Calculated results with some random noise added

At the approximate HSE06 level, the Ta-on-Hf substitution in the first coordination shell of N on the O sublattice in monoclinic HfO2 shows a binding energy (positive if they attract) (between neutral defects) of 3.32 eV.

According to approximate HSE06, a nearest-neighbor pair of the Zn vacancy and a Cu_Zn substitution in wurtzite ZnO has a binding energy when E_F lies at the valence band's top of 0.24 eV.

According to approximate HSE06, Fe at a Ga site next to an In_Ga substitution in β-Ga2O3 (space group C2/m) has a binding energy (positive if they attract) (between neutral defects) of -0.5 eV.

At the approximate HSE06 level, a vacancy on the Ga sublattice immediately neighbouring the Zn-on-Ga substitution in zinc-blende GaP (space group F-43m) (remark: Zn_Ga–v_Ga can rearrange into a lower defect; v_Ga can rearrange into a lower defect) shows a complex binding energy, Zn_Ga(-1) + v_Ga(-3) → Zn_Ga–v_Ga(-4) of -0.66 eV.

At the approximate HSE06 level, O on C's site next to Sc on Si's site in 4H-SiC (space group P63mc) shows a binding energy (positive if they attract) (O_C(+2) + Sc_Si(-1) → O_C–Sc_Si(+1)) of 2.73 eV.

At the approximate HSE06 level, the F_O substitutional defect directly beside interstitial H in cubic Y2O3 (space group Ia-3) shows a binding energy (positive if they attract) (F_O(-1) + H_i(-1) → F_O–H_i(-2)) of -0.38 eV.

According to approximate HSE06, the N-on-O substitution in the first coordination shell of H at an interstitial site in hexagonal La2O3 has a binding energy in the neutral charge state of 3.6 eV.

At the approximate HSE06 level, Si on Ga's site next to interstitial H in zinc-blende GaAs shows a binding energy, neutral complex from neutral partners of 1.91 eV.

According to approximate HSE06, the Sn_In-V_O pair in InGaZnO4 (space group P2/m) (an ordered alloy) has a complex binding energy, Sn_In(+1) + v_O(0) → Sn_In–v_O(+1) of 0.27 eV.

At the approximate HSE06 level, interstitial Be in the first coordination shell of P at a site normally held by N in hexagonal GaN (remark: the host may rearrange around P_N–Be_i(0)) shows a binding energy of the pair in charge state 0 of 0.46 eV.

According to approximate HSE06, substitutional Sr on the Hf site with the O monovacancy as its nearest neighbour in Hf0.5Zr0.5O2 in hafnia's polar orthorhombic form, with Hf and Zr in alternate (001) planes has a binding energy (positive if they attract) (Sr_Hf(-2) + v_O(0) → Sr_Hf–v_O(-2)) of -0.11 eV.

At the approximate HSE06 level, a single As atom replacing Si in the first coordination shell of the As-on-Si substitution in SiGe, ordered as zinc blende (the real alloy is random) (remark: As_Si–As_Si(+2) can rearrange into a lower defect; As_Si–As_Si can rearrange into a lower defect) shows a pair binding energy at total charge +2 of -0.23 eV.

At the approximate HSE06 level, one Hf atom in place of a host Al atom paired with Ge on the Al sublattice at nearest-neighbour distance in wurtzite AlN shows a binding energy of the complex formed via Ge_Al(+1) + Hf_Al(+1) → Ge_Al–Hf_Al(+2) of -0.55 eV.

At the approximate HSE06 level, a nearest-neighbor pair of silicon substituting for aluminum and calcium replacing an aluminum atom in α-Al2O3 shows a binding energy when E_F lies at the valence band's top of -0.39 eV.

According to approximate HSE06, one Ga atom in place of a host Zr atom and a single Ta atom replacing Zr side by side in monoclinic ZrO2 has a charge-conserving binding energy for Ga_Zr(0) + Ta_Zr(+1) → Ga_Zr–Ta_Zr(+1) of 0.39 eV.

According to approximate HSE06, Bi at a site normally held by Si and an interstitial O atom side by side in diamond cubic Si has a binding energy for all-neutral constituents of -0.11 eV.